Surrogate-model predictions

film of TlF3(101) (Pnma) on NaYS2(0001) (R-3m) | ML-predicted r²SCAN+rVV10 | work of separation W_sep 1.3 J m-2
film of Co2MnGe(111) (Fm-3m) on Cs2SnCl6(110) (Fm-3m) | ML-predicted r²SCAN+rVV10 (remark: this method failed a lab check: work of separation) | work of separation W_sep 1.1 J m-2